## Au3 Bi4 Ti3 in #220
ML-r²SCAN+rVV10 results
phonon free energy at 1000 K: -515 meV atom⁻¹

## a-(ZrO2)0.52(Ta2O5)0.2(Y2O3)0.133(CaO)0.147
ML-r²SCAN with HSE06's shift results
remark: a learned potential made the glass; this method failed a lab check
optical constant n at 633 nm: 2.091

## Ca1 In3 Sn2 in #15
ML-r2SCAN results
theoretical density: 6.39 g/cm3

## P5 Te1 Y6 in #12
ML-r2SCAN results
reflectivity (450 nm): 33.3 %

## MnPt3O6 in Cmmm
ML-r2SCAN results
elastic constant C66: 116.2 GPa

## YMg4NbZn4Pd in Cmmm
ML-r2SCAN results
lowest plasmon energy ħω_pl: 13.1 eV

## ScHfPd4 in Pmmm
ML-r2SCAN results
smallest eigenvalue of the unscreened plasma frequency tensor: 4.01 eV

## Li2SrThSe4 in P2/m
ML-r²SCAN+rVV10 shifted to the HSE06 gap results
birefringence in the long-wavelength limit: 0.108

## Pm5 Sn3 in #193
ML-r2SCAN results
imaginary part of the interband dielectric function at 3 eV: 11.6

## Ga1 Ir2 Ni5 in #69
ML-r2SCAN results
solar absorptance of an opaque sample: 29.6 %

## In3 La2 Pt1 in #194
ML-r2SCAN results
imaginary part of the interband dielectric function at 1 eV: 34.7

## VNi3(101)/BaMg2Bi2(0001) interface
ML-r²SCAN+rVV10 results
shortest nearest-neighbor distance across the interface: 2.51 angstrom

## Ge4 O21 S3 Sn12 in #146
ML-r2SCAN results
net spin moment: 0.000 Bohr magnetons per atom

## AlH3SiCO3 in #148
ML-r²SCAN + SOC results
linear-in-k valence-band spin-splitting parameter: 0.0000 eV Å

## Ag1 Cu2 Ta1 Te4 in #111
ML-r²SCAN+rVV10 shifted to the HSE06 gap results
real refractive index (589 nm): 3.57

## Au1 C6 Sn1 Ti6 V1 in #65
ML-r2SCAN results
phonon free energy at 200 K: 60.4 meV atom⁻¹